Learned estimates of DFT results for materials that may not exist (not simulated directly):

[ML-HSE06 with spin–orbit coupling] junction between Al0.375In0.625As and InSb0.125As0.875 grown on GaSb(001) (remark: this method failed a lab check): hole barrier from the first layer into the second layer = -0.21 eV
[ML-HSE06 with spin–orbit coupling] junction between In0.3125Ga0.6875As0.75Sb0.25 and In0.8125Al0.1875As0.125P0.875 grown on InAs0.3125P0.6875(110) (remark: this method failed a lab check): hole barrier from the first layer into the second layer = 0.66 eV
[ML-HSE06 with spin–orbit coupling] junction between Ga0.6875Al0.3125As and Ga0.1875In0.8125P grown on GaAs(001) (remark: this method failed a lab check): hole barrier from the first layer into the second layer = 0.19 eV
[ML-HSE06 with spin–orbit coupling] AlSb/Al0.4375Ga0.5625Sb on InAs(001) (remark: this method failed a lab check): hole barrier from the first layer into the second layer = -0.25 eV
[ML-HSE06 with spin–orbit coupling] junction between MgTe0.75S0.25 and AlP0.75As0.25 grown on InP(001) (remark: this method failed a lab check): hole barrier from the first layer into the second layer = -0.06 eV
[ML-HSE06 with spin–orbit coupling] junction between In0.3125Ga0.6875As0.75P0.25 and Ga0.5625Al0.4375As grown on InP(001) (remark: this method failed a lab check): hole barrier from the first layer into the second layer = 0.10 eV
[ML-HSE06 with spin–orbit coupling] junction between GaSb0.25As0.75 and GaAs grown on InSb(001) (remark: this method failed a lab check): hole barrier from the first layer into the second layer = 0.07 eV
[ML-HSE06 with spin–orbit coupling] junction between Ga0.8125In0.1875As and Ga0.3125Al0.6875P grown on GaAs(001) (remark: this method failed a lab check): hole barrier from the first layer into the second layer = 0.79 eV
[ML-HSE06 with spin–orbit coupling] junction between Ga0.9375Al0.0625N and In0.0625Al0.75Ga0.1875N grown on Al0.0625Ga0.9375N(0001) (remark: this method failed a lab check): hole barrier from the first layer into the second layer = 0.39 eV
[ML-HSE06 with spin–orbit coupling] junction between Ga0.8125Al0.1875As and Ga0.75Al0.25P grown on In0.3125Al0.6875As0.875P0.125(001) (remark: this method failed a lab check): hole barrier from the first layer into the second layer = 0.26 eV
[ML-HSE06 with spin–orbit coupling] junction between Al0.3125In0.6875As and Al0.5Ga0.5As0.25Sb0.75 grown on InAs(001) (remark: this method failed a lab check): hole barrier from the first layer into the second layer = -0.39 eV
[ML-HSE06 with spin–orbit coupling] junction between ZnTe0.125S0.875 and In0.5Ga0.5As0.5Sb0.5 grown on GaAs(001) (remark: this method failed a lab check): hole barrier from the first layer into the second layer = -1.66 eV
[ML-HSE06 with spin–orbit coupling] junction between AlP and AlP0.3125As0.6875 grown on GaAs(001) (remark: this method failed a lab check): hole barrier from the first layer into the second layer = -0.25 eV
[ML-HSE06 with spin–orbit coupling] Hg0.625Zn0.375S/Al0.6875Ga0.3125P0.8125Sb0.1875 on GaSb(001) (remark: this method failed a lab check): hole barrier from the first layer into the second layer = -0.59 eV
[ML-HSE06 with spin–orbit coupling] In0.3125Al0.3125Ga0.375As0.75Sb0.25/In0.8125Ga0.1875As0.75P0.25 on In0.5Ga0.5As(110) (remark: this method failed a lab check): hole barrier from the first layer into the second layer = 0.15 eV
[ML-HSE06 with spin–orbit coupling] junction between Sn0.0625Ge0.9375 and GaAs0.125P0.625Sb0.25 grown on GaAs(001) (remark: this method failed a lab check): hole barrier from the first layer into the second layer = 0.61 eV
[ML-HSE06 with spin–orbit coupling] junction between Cd0.8125Hg0.1875Te and Mg0.5625Cd0.4375Te grown on CdTe(001) (remark: this method failed a lab check): hole barrier from the first layer into the second layer = 0.46 eV
[ML-HSE06 with spin–orbit coupling] junction between InAs0.1875P0.4375Sb0.375 and Al0.8125Ga0.1875As0.125Sb0.875 grown on GaAs0.5Sb0.5(110) (remark: this method failed a lab check): hole barrier from the first layer into the second layer = 0.03 eV
[ML-HSE06 with spin–orbit coupling] junction between Al0.125In0.875P and In0.1875Al0.125Ga0.6875P grown on ZnSe(001) (remark: this method failed a lab check): hole barrier from the first layer into the second layer = 0.05 eV
[ML-HSE06 with spin–orbit coupling] junction between AlN and Al0.8125In0.1875N grown on ZnO(0001) (remark: this method failed a lab check): hole barrier from the first layer into the second layer = -0.12 eV
[ML-HSE06 with spin–orbit coupling] junction between Sn0.125Ge0.875 and Cd0.1875Zn0.8125Se grown on Ge(110) (remark: this method failed a lab check): hole barrier from the first layer into the second layer = 1.71 eV
[ML-HSE06 with spin–orbit coupling] junction between In0.8125Ga0.1875As0.1875P0.8125 and Al0.25Ga0.75As0.5Sb0.5 grown on In0.35Ga0.65As(001) (remark: this method failed a lab check): hole barrier from the first layer into the second layer = -0.67 eV
[ML-HSE06 with spin–orbit coupling] Si0.96875Ge0.03125/Si0.4375Ge0.5625 on Si(001) (remark: this method failed a lab check): hole barrier from the first layer into the second layer = -0.56 eV
[ML-HSE06 with spin–orbit coupling] GaAs0.875Sb0.125/AlAs0.8125P0.1875 on Al0.25Ga0.75P(110) (remark: this method failed a lab check): hole barrier from the first layer into the second layer = 1.00 eV
[ML-HSE06 with spin–orbit coupling] junction between GaSb0.8125As0.1875 and Al0.75Ga0.25As0.0625Sb0.9375 grown on In0.75Al0.25As(001) (remark: this method failed a lab check): hole barrier from the first layer into the second layer = 0.22 eV
[ML-HSE06 with spin–orbit coupling] Al0.9375Ga0.0625As0.75P0.25/In0.9375Al0.0625As on In0.8125Ga0.1875P(001) (remark: this method failed a lab check): hole barrier from the first layer into the second layer = -0.63 eV
[ML-HSE06 with spin–orbit coupling] In0.4375Al0.5625As0.75P0.25/GaAs on GaAs(001) (remark: this method failed a lab check): hole barrier from the first layer into the second layer = -0.29 eV
[ML-HSE06 with spin–orbit coupling] In0.0625Al0.9375As/Al0.625Ga0.375As0.8125P0.1875 on In0.1875Al0.8125As(001) (remark: this method failed a lab check): hole barrier from the first layer into the second layer = -0.17 eV
[ML-HSE06 with spin–orbit coupling] GaSb/In0.125Al0.6875Ga0.1875As0.6875Sb0.3125 on GaSb(001) (remark: this method failed a lab check): hole barrier from the first layer into the second layer = 0.48 eV
[ML-HSE06 with spin–orbit coupling] junction between Al0.625In0.375P and Ga0.5Al0.5As grown on GaAs0.9375Sb0.0625(001) (remark: this method failed a lab check): hole barrier from the first layer into the second layer = -0.51 eV
[ML-HSE06 with spin–orbit coupling] Si0.84375Ge0.15625/Si0.15625Ge0.84375 on Si0.25Ge0.75(001) (remark: this method failed a lab check): hole barrier from the first layer into the second layer = -0.41 eV
[ML-HSE06 with spin–orbit coupling] Al0.6875Ga0.3125P/GaAs0.25P0.75 on GaAs(001) (remark: this method failed a lab check): hole barrier from the first layer into the second layer = -0.51 eV